Values estimated by a neural network for possibly hypothetical materials.

ML-GGA-PBEsol run on Zr2Cr2Si2C in C2/m finished: estimated band gap = 0.0 eV
ML-r2SCAN+D3 run on As0.61Te0.31Se0.08 glass (remark: a learned potential made the glass) finished: formation energy = 0.1 eV/atom
ML-r2SCAN with HSE06 band edges run on FePS in P21/c, monoclinic, Va_{Fe} defect (remark: further charges may be stable) finished: transition level above valence band (+1/0) = 0.8 eV
ML-r²SCAN run on silicon aluminum boron oxynitride glass (Al/(Si+Al+B) = 0.32, B/(Si+Al+B) = 0.3, N/(N+O) = 0.14) (remark: a learned potential made the glass) finished: static dielectric constant = 5.3
ML-r2SCAN+rVV10 with HSE06 band edges run on Yb(111) on top of SnSe2(0001) (remark: this method failed a lab check) finished: electron barrier = 0.2 eV
ML-HSE run on Ag3(NO3)2(SCN) in P-1, triclinic finished: electronic permittivity = 3.3
an ML model of the study of a defect (r2SCAN, against HSE06's band edges) run on B3AsP2 in P3m1, trigonal, Zn_{i} defect (remark: further charges may be stable) finished: defect's formation energy in mid-gap, under the growth that favours it = 5.3 eV
ML-r²SCAN run on Y2AgGe in P21/m finished: plasma frequency = 2.4 eV
ML-r²SCAN run on Ti3Zn3CuGeIr(001) surface in P21/m, monoclinic finished: surface energy = 1.5 J/m²
ML-HSE run on Sr3AlN3(100) surface in P21/c, monoclinic, from the bulk band edges finished: ionization potential = 2.2 eV
ML-r2SCAN+rVV10 run on ordered LiTlI0.8Br0.8Cl0.4 in P3m1, trigonal finished: estimated band gap = 2.9 eV
ML-r²SCAN run on KBe4(AlO3)3 in P2/c finished: energy of formation = -3.0 eV per atom
ML-r²SCAN run on LaNi12 in I4/mmm, tetragonal finished: plasma frequency = 3.4 eV
ML-HSE run on ordered GeSe0.25S0.75 in P-1, triclinic, Fe_{Ge} defect (remark: further charges may be stable) finished: transition level above valence band (+1/0) = 0.1 eV
ML-r2SCAN+rVV10 run on Zr0.32Ti0.31Al0.25Hf0.12O1.875 glass (remark: a learned potential made the glass) finished: Young's modulus = 139 GPa
ML-r2SCAN+rVV10 run on amorphous Ge73La27 oxynitride with 22% N (remark: a learned potential made the glass) finished: density = 5.2 g/cm³
ML-r2SCAN+rVV10 run on Bi in R-3m, dilute Ru solute finished: heat of solution from its element = 2.4 eV
ML-r²SCAN run on amorphous SiO2–HfO2 dielectric stack incorporating a layer of Ca–Ta–O with cation fractions of 75% Ca and 25% Ta (remark: a learned potential made the glass; this method failed a lab check; the HfO2 is largely crystalline) finished: threshold shift = -0.70 V
ML-r2SCAN with hybrid band edges run on a-Zr0.6Zn0.4O1.6/InSb stack (remark: a learned potential made the glass; this method failed a lab check) finished: electron barrier = 2.7 eV
ML-r²SCAN run on SiLi3Sn3 in P63/m, hexagonal finished: estimated band gap = 0.0 eV
ML-r2SCAN+rVV10 with HSE06 band edges run on W(110)/berlinite-structured GaPO4(01−12) stack finished: electron barrier = 2.5 eV
ML-r2SCAN with HSE06 band edges run on interface between Ti3Pt and β-Ga2O3(001) (remark: this method failed a lab check) finished: electron barrier = -0.1 eV
ML-HSE run on ZnGaN in P4/nmm, tetragonal finished: estimated band gap = 0.0 eV
ML-r²SCAN run on largely disordered Be3Mg/a-Al2O3 (remark: a learned potential made the glass) finished: unrelaxed work of separation = 2.7 J/m²